Estimates for ideal, clean interfaces

## VN(100)/Sc₄C₃(110)
surrogate r2SCAN+rVV10 results
remark: this method failed a lab check: work of separation
work of separation: 2.39 J/m²

## Hf₃Ge₂(111)/CuAu(110)
surrogate r2SCAN+rVV10 results
work of separation: 3.36 J/m²